Estimates, from a fitted model

# ML-estimated formation enthalpy [eV/atom]; ML-estimated volume per atom [Å³]
Mn23Np6: -0.15 15.0
BLiTe5U: -0.61 27
Ac2Y5F21: -4.5 13.5
CaUO3: -3.6 14.4
Th3ScO: -1.3 24
Th6Ni2: -0.26 27
La2AmFe4: -0.05 21
U1.9Ti1.1O6: -3.6 12.6
Pu3Cu22 [I41/amd, No. 141]: -0.07 13.9
O6S3U: -1.9 16.3
UTb3Sb5: -1.0 27
AmSe2: -1.7 24
K2ThF6: -3.9 15.7
actinium oxyfluoride: -4.2 17.5
Rb2NaPuCl6: -2.3 31
LaTh9P13: -1.6 24